Estimates for ideal, clean interfaces

According to ML-r2SCAN+rVV10, the interface between Fe (110) and fluorite-structured BaF2 (111) (remark: this method failed a lab check: a work of adhesion's change between two substrates) has a work of separation of 0.71 J/m².